Compound & Space group & Theory & Cohesive energy [eV/atom] \\
\hline
CaSn6Bi6Sb2Te3As & No. 166 & ML-r2SCAN+rVV10 & 3.08 \\